# A fitted model's guesses for possibly hypothetical materials

ML-HSE06 gives the Cd3OSe2 (010) surface in Fdd2, #43 (from the bulk band edges) an ionization potential of 6.4 eV. ML-HSE06 predicts that the CaSr3O4 (021) surface in Cmmm, #65 (from the bulk band edges) has an ionization potential of 4.5 eV. ML-r2SCAN+U predicts that the ZrVO4 (001) surface in P2/c, #13 (from the bulk band edges) has an ionization potential of 6.4 eV. ML-r2SCAN gives the HfSi2O6 (100) surface in C2/c, #15 (from the bulk band edges) an ionization potential of 8.7 eV. ML-r2SCAN predicts that the (0001) surface of Sr2Ge3O8 in R-3m (from the bulk band edges) has an ionization potential of 2.9 eV. ML-r2SCAN+U gives the LaInSb2O8 (0001) surface in P-3m1, #164 (from the bulk band edges) an ionization potential of 6.3 eV. ML-r2SCAN gives the Ag3ReO4Te (210) surface in P213, #198 (from the bulk band edges) an ionization potential of 5.9 eV. ML-r2SCAN gives the (201) surface of CaSbS2F in P4/nmm (from the bulk band edges) an ionization potential of 4.6 eV.